Estimated by a model fitted to DFT

ordered Hf0.5Zr0.5O2 (Pc), W_Hf-v_Hf, modeled as an ordered alloy by ML-estimated HSE06 → Eb (positive if bound) for W_Hf^{+1} + v_Hf^{-4} -> (W_Hf-v_Hf)^{-3} 1.03 eV
monoclinic hafnium oxide (P21/c), Nb_Hf-C_i by ML-HSE06 → Eb (positive if bound) for Nb_Hf^{+1} + C_i^{+2} -> (Nb_Hf-C_i)^{+3} 0.06 eV
diamond cubic Si (Fd-3m), interstitial N next to interstitial vanadium (V, which isn't a vacancy) by ML-estimated HSE06 → Eb (positive if bound) for neutral defects 2.41 eV
4H-silicon carbide, Sc_Si-Cl_i by ML-HSE06 → Eb (positive if bound) for neutral defects 3.77 eV
wurtzite aluminum nitride, Ga substituting for Al paired with an interstitial vanadium atom by ML-estimated HSE06 → Eb (positive if bound) for Ga_Al^{0} + vanadium_i^{+3} -> (Ga_Al-vanadium_i)^{+3} 0.07 eV